# Output of a DFT surrogate (not first-principles results)

Os on H-terminated diamond(111) by ML-r2SCAN with HSE06 band edges (remark: this method failed a lab check) -> Schottky barrier height for holes 0.60 eV
YCuFeO4(O2) in P1 by ML-r2SCAN+U -> stiffness coefficient c<sub>11</sub> 163 GPa
Sr<sub>2</sub>Ra<sub>2</sub>As<sub>2</sub>O in No. 139 by ML-r2SCAN+rVV10 and r2SCAN -> frequency of the strongest IR mode 255 cm-1
Zn<sub>4</sub>ScV in No. 191 by ML-r2SCAN -> B/G 1.41